Machine-learning estimates, not calculations

We ran surrogate r2SCAN+rVV10 on the scandium(0001)–TiAl-terminated Ti₃AlN(111) interface (remark: this method has passed no lab check, and failed one on pairs that react) and found that its work of separation is 3.38 J m⁻².

We ran surrogate r2SCAN+rVV10 on the nickel(001)–disilicon dinitride oxide (110) interface (remark: this method failed its lab check) and found that its work of separation is 2.32 J m⁻².

We ran surrogate r2SCAN+rVV10 on VIr₃(110) deposited on Li₂AgSb(110) (remark: this method failed a lab check: work of separation) and found that its work of separation is 3.02 J m⁻².

We ran surrogate r2SCAN+rVV10 on Ti₆O(10-10) deposited on zirconium monosilicide (001) and found that its work of separation is 3.47 J m⁻².

We ran surrogate r2SCAN+rVV10 on palladium(111) deposited on Nb₂Se₉(010) (remark: this method failed a lab check: work of separation) and found that its work of separation is 1.83 J m⁻².

When trichromium silicide (100) deposited on AlB2-type yttrium disilicide (10-10) is calculated with surrogate r2SCAN+rVV10, the work of separation is 3.48 J m⁻².

When Fm-3m CaSe(100) on P2/c ZnWO4(010) is calculated with surrogate r2SCAN+rVV10, the work of separation is 0.52 J m⁻².

When P63/mmc Ho(10-11) on P6/mmm SrAg5(10-10) is calculated with surrogate r2SCAN+rVV10, the work of separation is 2.44 J m⁻².

When LaGa₂(0001) deposited on Hf₃Al₃C₅(0001) is calculated with surrogate r2SCAN+rVV10, the work of separation is 2.34 J m⁻².

When NaErS₂(0001) deposited on YCuS₂(001) is calculated with surrogate r2SCAN+rVV10, the work of separation is 0.71 J m⁻².

We ran surrogate r2SCAN+rVV10 on Fm-3m Ca(111) on I4/m Ti5Se4(100) and found that its work of separation is 1.06 J m⁻².

When yttrium chromite (001) deposited on yttrium scandate (001) is calculated with surrogate r2SCAN+rVV10, the work of separation is 3.7 J m⁻².